Surrogate-model predictions:

Compound	Space group	Case	Functional	Result
CsSiAsTe	P63mc	temperature: 300	ML-r2SCAN meta-GGA	average lattice thermal conductivity κL at 300 K without isotope scattering (Boltzmann transport equation, r2SCAN) 0.90 W/m·K
At2CaH2	C2/m, no. 12	-	ML-r2SCAN meta-GGA	average lattice thermal conductivity κL at 300 K without isotope scattering (Boltzmann transport equation, r2SCAN) 1.19 W/m·K
Ca2Hf3S8	C2/m, no. 12	300 K	ML-r2SCAN meta-GGA	lattice thermal conductivity without isotope scattering 3.7 W/m·K
BiHgMg2Na7O12Te	C2, no. 5	-	ML-r2SCAN meta-GGA	average lattice thermal conductivity κL at 300 K without isotope scattering (Boltzmann transport equation, r2SCAN) 2.40 W/m·K
CuNi3O4	I4/mmm, no. 139	300 K	ML-r2SCAN+U+rVV10	lattice thermal conductivity without isotope scattering 24.6 W/m·K
ordered Zn0.5Cd0.5Se	P-4m2, no. 115	300 K	ML-r2SCAN+rVV10	lattice thermal conductivity without isotope scattering 7.0 W/m·K
Mg3Rb2S4	Ibam, no. 72	300 K	ML-r2SCAN+rVV10	lattice thermal conductivity without isotope scattering 1.54 W/m·K
CuO6UV	P21/c, no. 14	300 K	ML-r2SCAN meta-GGA	lattice thermal conductivity without isotope scattering 2.01 W/m·K
O4SiSn2	C2/m, no. 12	-	ML-r2SCAN meta-GGA	average lattice thermal conductivity κL at 300 K without isotope scattering (Boltzmann transport equation, r2SCAN) 3.04 W/m·K
NbOF3	Cmcm	at 300 K	ML-r2SCAN+rVV10	lattice thermal conductivity without isotope scattering 4.7 W/m·K
SrSc4O7	P-3m1	-	ML-r2SCAN meta-GGA	average lattice thermal conductivity κL at 300 K without isotope scattering (Boltzmann transport equation, r2SCAN) 5.6 W/m·K
As4InIr3SSe6	P213, no. 198	300 K	ML-r2SCAN meta-GGA	lattice thermal conductivity without isotope scattering 3.07 W/m·K
BCsO2	R-3c, no. 167	300 K	ML-r2SCAN meta-GGA	lattice thermal conductivity without isotope scattering 0.66 W/m·K
Ga24GeO48Si5	P1, no. 1	-	ML-r2SCAN meta-GGA	average lattice thermal conductivity κL at 300 K without isotope scattering (Boltzmann transport equation, r2SCAN) 7.7 W/m·K
AgGaTeS	I212121	at 300 K	ML-r2SCAN+rVV10	lattice thermal conductivity without isotope scattering 0.58 W/m·K
Mg2NiP2Se5	Cc, no. 9	300 K	ML-r2SCAN+rVV10	lattice thermal conductivity without isotope scattering 2.70 W/m·K